Estimated by a model fitted to DFT

| Formula | Symmetry | Case | Functional | Remark | Result |
|---|---|---|---|---|---|
| α-quartz SiO2 | P3_221 | Li_Si–Be_Si center | surrogate HSE06 | shallow levels aren't counted | E_CBM - E(-2/-3) 3.04 eV |
| h-BN | P63/mmc | O on N's site next to Y on B's site | estimated HSE06 | - | E_b for neutral defects (energy released on pairing) 3.02 eV |
| wurtzite GaN | - | interstitial S (S_i) diffusion, +2 charge state | estimated r2SCAN | - | migration barrier 1.21 eV |
| HfO2 | Pca21 | Sn on Hf's site next to interstitial Cu | ML-HSE06 | shallow levels aren't counted | E(-1/-3) - E_VBM 5.16 eV |
| HfSiO4 | I4_1/amd | Sr_Hf–Mn_Hf center | ML-HSE06 | - | E_b for Fermi energy at the conduction band edge (energy released on pairing) -1.52 eV |
| GaAs | F-43m | W migration by the interstitial mechanism, zinc-blende, charge 0 | ML-predicted r2SCAN | - | migration barrier 1.24 eV |
| sinoite (Si2N2O) | - | K_i–Cl_i center | ML-predicted HSE06 | - | E_b for Cl_i^{0} + K_i^{+1} ⇌ (Cl_i-K_i)^{+1} (energy released on pairing) 0.58 eV |
| α-quartz GeO2 | P3_121 | C_i–Si_Ge center | estimated HSE06 | shallow levels aren't counted | E(0/-2) - E_VBM 5.04 eV |
| monoclinic ZrO2 | - | Re_Zr–C_O center | estimated HSE06 | shallow levels aren't counted | E_CBM - E(+5/+3) 2.97 eV |
| rhombohedral LaAlO3 | - | interstitial Br (Br_i) diffusion, -1 charge state | ML-estimated r2SCAN | - | migration barrier 1.12 eV |
| AlAs | F-43m | Br migration by the interstitial mechanism, zinc-blende, charge -1 | ML-HSE06 | - | migration barrier 1.06 eV |
| 4H-SiC | P63mc | Ge on C's site next to interstitial O | surrogate HSE06 | shallow levels aren't counted | E(0/-2) - E_VBM 2.46 eV |
| bixbyite Y2O3 | - | interstitial Na (Na_i) diffusion, +1 charge state | estimated HSE06 | - | migration barrier 1.32 eV |
| C | Fd-3m | Ag on C's site next to interstitial F | ML-predicted HSE06 | - | E_b for Fermi energy at the conduction band edge (energy released on pairing) -1.36 eV |
| wurtzite ZnO | P6_3mc | Si_O–Cl_O center | estimated HSE06 | - | E_b for Cl_O^{+1} + Si_O^{0} ⇌ (Cl_O-Si_O)^{+1} (energy released on pairing) 0.17 eV |
| diamond cubic Si | Fd-3m | N on Si's site next to O on Si's site | ML-estimated HSE06 | - | E_b for neutral defects (energy released on pairing) 2.67 eV |
| rhombohedral LiTaO3 | - | interstitial Mn (Mn_i) diffusion, +3 charge state | estimated r2SCAN | - | migration barrier 1.56 eV |
| beta-Ga2O3 | C2/m | P on O's site next to Sn on Ga's site | ML-estimated HSE06 | shallow levels aren't counted | E_CBM - E(+4/+2) 2.83 eV |
| alpha-Al2O3 | - | Ni_i–C_Al center | surrogate HSE06 | shallow levels aren't counted | E(+3/+2) - E_VBM 2.46 eV |
| fluorite-type CaF2 | - | interstitial Ge (Ge_i) diffusion, +2 charge state | surrogate HSE06 | - | migration barrier 1.62 eV |
| zinc-blende GaP | - | Te_P–Ag_Ga center | ML-predicted HSE06 | - | E_b for Ag_Ga^{-1} + Te_P^{+1} ⇌ (Ag_Ga-Te_P)^{0} (energy released on pairing) 0.66 eV |
| beta-Si3N4 | - | Na_i–As_Si center | ML-HSE06 | shallow levels aren't counted | E(-2/-4) - E_VBM 5.78 eV |
| wurtzite BeO | - | V_O-mediated F_O diffusion, +3 charge state | estimated HSE06 | - | migration barrier 1.99 eV |
| wurtzite AlN | P63mc | Sc on Al's site next to interstitial Cr | surrogate HSE06 | - | E_b for Sc_Al^{0} + Cr_i^{+1} ⇌ (Sc_Al-Cr_i)^{+1} (energy released on pairing) 0.33 eV |
| zinc-blende ZnSe | F-43m | As on Se's site next to a vacancy of Zn | estimated HSE06 | shallow levels aren't counted | E_CBM - E(+1/-1) 1.71 eV |
| ZrSiO4 | I4_1/amd | Fe_i–S_O center | estimated HSE06 | - | E_b for S_O^{+3} + Fe_i^{+3} ⇌ (S_O-Fe_i)^{+6} (energy released on pairing) -1.71 eV |
| diamond-cubic Ge | Fd-3m | V_Ge–Bi_Ge center | estimated HSE06 | - | E_b for Bi_Ge^{+1} + V_Ge^{-4} ⇌ (Bi_Ge-V_Ge)^{-3} (energy released on pairing) 1.75 eV |
| InP | F-43m | Cl migration by the vacancy mechanism, zinc-blende, on P's site, paired with a vacancy of P, charge -1 | ML-estimated HSE06 | - | migration barrier 2.33 eV |
| bulk 2H-WS2 | - | interstitial Be (Be_i) diffusion, neutral | ML-estimated r2SCAN | - | migration barrier 0.84 eV |
| 2H-WSe2 | - | Cr_i–Ta_W center | surrogate HSE06 | - | E_b for neutral defects (energy released on pairing) 1.87 eV |
| 2H-MoS2 | P6_3/mmc | Fe_i–Li_Mo center | ML-estimated HSE06 | shallow levels aren't counted | E(+1/0) - E_VBM 0.2 eV |
| cuprite Cu2O | - | interstitial Hf (Hf_i) diffusion, neutral | surrogate HSE06 | - | migration barrier 0.83 eV |